# Estimates from a network trained on simulations for real and hypothetical materials (not calculations)

- Cu1 Er1 O6 Te1 [P-31c, No. 163]: ML-DFT (r2SCAN) hole mass (in the ab plane) 6.6 m_e